Estimates from a network trained on simulations for possibly hypothetical materials:

| formula | space group | functional | result |
|---|---|---|---|
| AuFe₄Sc₅ | P4/mmm | ML-r2SCAN meta-GGA | transverse sound speed 2.14 km/s |
| Ca₄Cl₇I₄Mn₂Tl | P4/nmm | ML-r2SCAN+rVV10 | distance to the next conduction band 0.02 eV |
| NaNbS₂ | P6₃/mmc | ML-r2SCAN meta-GGA | hole polaron binding 7.1 meV |
| Co₅PdV₆ | Pm | ML-r2SCAN meta-GGA | magnetisation 0.044 T |